Q: What does ML-HSE06 give for Ca2ZnH6 (space group Cmce, #64)?
A: The estimated Eg^SOC is 3.16 eV.

Task: estimate the ML-r2SCAN+rVV10 result for Cs4K2Hg9I24 (space group Pnnm, #58).
Answer: estimated Eg^SOC 1.70 eV

Q: What does ML-r²SCAN give for La4CTe (space group C2/c)?
A: The estimated Eg^SOC is 0.00 eV.

Task: estimate the ML-HSE06 result for P10H10Cl2N2Si (space group P-1, #2).
Answer: estimated Eg^SOC 3.50 eV